crystal  symmetry  method  unscreened free-carrier plasma energy ħω_p [eV]
orthorhombic La-Rh-Ir compound La5RhIr2  Cmcm  ML-DFT (r2SCAN)  2.4
tetragonal Zr-Ti-Zn compound Zr2TiZn5  I4/mmm  ML-DFT (r2SCAN)  2.9
hexagonal Ce-Ni-Sn compound CeNiSn  P63/mmc  ML-DFT (r2SCAN)  2.7
monoclinic Mg-Ni-Al compound Mg2Ni2Al  C2/c  ML-DFT (r2SCAN)  4.0
tetragonal Ni-Ir-Pd compound Ni14Ir6Pd7  P4/mbm  ML-DFT (r2SCAN)  4.1
orthorhombic La-Mg-Au-Ga compound LaMgAu2Ga4  Amm2  ML-DFT (r2SCAN)  4.1
Ba4Ir3PtO12  P-3m1  ML-r2SCAN+U  1.0
tetragonal europium cobalt vanadium silicide (EuCoV4Si2)  P4/mmm  ML-DFT (r2SCAN)  2.5
tetragonal Sc-Pt-Au compound Sc3PtAu2  P4/mmm  ML-DFT (r2SCAN)  5.7
tetragonal Ti-Mn-Co compound TiMnCo6  P4/mmm  ML-DFT (r2SCAN)  3.8
tetragonal La-Cu-Pd-Ga compound LaCuPd2Ga  I-4m2  ML-DFT (r2SCAN)  5.0
tetragonal SrMnAlCu15Au9  P4/mmm  ML-DFT (r2SCAN)  5.1
orthorhombic VPt3C3N3  Cmmm  ML-DFT (r2SCAN)  3.0
tetragonal Sr-Mg-Cu-Sn compound Sr2MgCu3Sn4  P-4m2  ML-DFT (r2SCAN)  4.8
monoclinic Rh-Pt-Ca compound RhPtCa2  Pm  ML-DFT (r2SCAN)  3.5
monoclinic V-Ru-Rh compound V2Ru3Rh  P2/m  ML-DFT (r2SCAN)  4.4
orthorhombic La-Mg-Co-In compound LaMgCo2In4  Amm2  ML-DFT (r2SCAN)  2.6
tetragonal Ti-Cu-Ta compound Ti4Cu5Ta  P4/mmm  ML-DFT (r2SCAN)  4.2
hexagonal gadolinium nickel boride (GdNi4B)  P6/mmm  ML-DFT (r2SCAN)  3.6
cubic Nb-Ru-Ir-Zn compound NbRuIrZn  F-43m  ML-DFT (r2SCAN)  1.8
tetragonal barium silver gallium germanide (Ba2Ag3GaGe4)  P-4m2  ML-DFT (r2SCAN)  4.1
Y6Sc4Ni5Pt5C5  P4/mmm  ML-DFT (r2SCAN)  2.7
Zr16ZnGa7Pd8  R3m  ML-DFT (r2SCAN)  1.6
tetragonal Mo-Co-Ga compound MoCo5Ga4  P4/mmm  ML-DFT (r2SCAN)  3.7
orthorhombic Co-Nb-Mo compound CoNb5Mo6  Immm  ML-DFT (r2SCAN)  5.3
orthorhombic tungsten iron silicide (WFeSi)  Pnma  ML-DFT (r2SCAN)  2.3
Pd5AuAl6  P2/m  ML-DFT (r2SCAN)  7.7
tetragonal Sr2Al4GeP3  P-4m2  ML-DFT (r2SCAN)  4.5
orthorhombic Hf9CuTeAu9  Pmn21  ML-DFT (r2SCAN)  2.8
hexagonal Si5Pd3  P63/mcm  ML-DFT (r2SCAN)  4.5
rhombohedral strontium yttrium oxide (SrY2O)  R-3m  ML-DFT (r2SCAN)  2.1
orthorhombic Y-Au-Al compound YAuAl  Pnma  ML-DFT (r2SCAN)  3.6